At the ML-DFT-r2SCAN level, SnMn12Y3Cs3 in P4/mmm, #123 shows an energy width ΔE of the hyperbolic window of 0.000 eV.
At the ML-DFT-r2SCAN level, Al6Pd5Sr3 in Iba2, #45 shows an energy width ΔE of the hyperbolic window of 0.000 eV.
At the ML-DFT-r2SCAN level, InPt3Rh2 in P4/mmm, #123 shows an energy width ΔE of the hyperbolic window of 0.000 eV.
According to ML-DFT-r2SCAN, Ca6ZnGe6Pd2 in Pmc21 has an energy width ΔE of the hyperbolic window of 0.024 eV.
At the ML-DFT-r2SCAN level, Np8Cr6In2C3N12 in P4mm shows an energy width ΔE of the hyperbolic window of 0.000 eV.
According to ML-DFT-r2SCAN, YNp2TaN in Cmcm has an energy width ΔE of the hyperbolic window of 0.000 eV.
According to ML-DFT-r2SCAN, Zn3SrGe2 in C2/m, #12 has an energy width ΔE of the hyperbolic window of 0.000 eV.
According to ML-DFT-r2SCAN, GaSr2 in P4/mmm, #123 has an energy width ΔE of the hyperbolic window of 0.000 eV.
At the ML-DFT-r2SCAN level, Ga7PtLa2 in P4mm, #99 shows an energy width ΔE of the hyperbolic window of 0.000 eV.
At the ML-DFT-r2SCAN level, InAgDy in P-62m, #189 shows an energy width ΔE of the hyperbolic window of 0.090 eV.
According to ML-DFT-r2SCAN, Zn3Ir4Sc in R-3m, #166 has an energy width ΔE of the hyperbolic window of 0.000 eV.
According to ML-DFT-r2SCAN, Ba2Rh3TaSn4 in P-4m2 has an energy width ΔE of the hyperbolic window of 0.000 eV.